Estimates, from a fitted model

For each compound: ML-estimated thermal conductivity λ [W/(m K)]; ML-estimated Debye temperature [K]; ML-estimated Young's modulus E [GPa]; ML-estimated melting point [kelvin]
NaPrTi2O6 2.0 561 220 1902
Cd0.23Hg0.77O 2.5 153 42 944
Cd13Si10H12O34F10 2.3 383 90 1224
PdSb2.7Bi0.3 10 204 80 869
RbAgTe 1.0 159 35 1072
ZnBr 3.2 158 25 637
Rb4GeAs6 0.73 169 25 922
Sc2Ge2O7 7.2 564 190 1873
Al3AgSb2S2 2.0 255 60 1212
BaPt1.97Co0.03As2 10 208 90 1486
Ca2.95Fe0.05Al2Si3O12H0.28 6.0 813 250 1913
CsLiI2 0.57 130 18 765
SrAl2GeSe6 0.73 232 51 1179
cubic Ag7SbSe6 [P213] 0.24 148 31 937
cubic Lu3Al5Te12 [Ia-3d] 1.3 197 50 1309
Mg2Ge3 13 294 61 838
ZrNiSn0.94Pb0.06 8 389 170 1699
MnRuO4 9 567 230 1537
Tb2TiIr3O11 3.5 392 190 1747
Hf3Y4Si3O18 3.5 500 200 2216
RbAuS2 1.0 144 24 879
Ag3NbS1.43Se2.57 0.70 169 32 1077
NbS0.99Bi0.01 23 441 250 2078
OBaK 10 142 14 1001
KAl2GeSb3 1.9 203 38 930
orthorhombic La5Sn2Sb2 [Cmce] 1.1 201 71 1747
TiO1.94Te0.06 4.4 628 200 1856
SeCl13Au3 1.0 125 14 356
Cu3NbS3.94Se0.06 3.8 289 62 1418
Li3TbI6 0.48 145 22 844
Cr0.8V0.2Si 5.5 655 280 1649
SnC 160 465 230 1450